Machine-learning estimates for materials that may not exist

With ML-r²SCAN, we obtain for the Si2Lu5O9(110) surface [C2/m] a surface energy of 1.2 J m-2.
Calculations on the LaPd2In(10-12) surface [P6_3/mmc] with ML-r²SCAN yield a surface energy of 1.0 J m-2.
Calculations on the (010) surface of RbAtBr4 [C2/c] with ML-r²SCAN+rVV10 yield a surface energy of 0.1 J m-2.
Calculations on the (100) surface of RaAl2O4 [Pnma] with ML-r²SCAN yield a surface energy of 0.7 J m-2.
With ML-r²SCAN, we obtain for the Cs2Li2SiO4(100) surface [P-1] a surface energy of 0.3 J m-2.
With ML-r²SCAN, we obtain for the Cu12As7Te2(101) surface [C2/m] a surface energy of 0.4 J m-2.
Calculations on the Sc5H2Te4(131) surface [C2/m] with ML-r²SCAN+rVV10 yield a surface energy of 0.6 J m-2.
With ML-r²SCAN, we obtain for the Li4Cu3O6(111) surface [Cm] a surface energy of 0.7 J m-2.
Calculations on the Fe6IrGe(10-14) surface [R-3m] with ML-r²SCAN yield a surface energy of 2.2 J m-2.
With ML-PBEsol, we obtain for a (10-2)-oriented surface of copper(II) hydrogen sulfate (Cu(HSO4)2) [P2_1/c] a surface energy of 0.1 J m-2.
With ML-r²SCAN, we obtain for the (10-11) surface of Na2MgSbBr [P-3m1] a surface energy of 0.3 J m-2.
Calculations on the Sc4ZnPd5(102) surface [P4/mmm] with ML-r²SCAN yield a surface energy of 1.3 J m-2.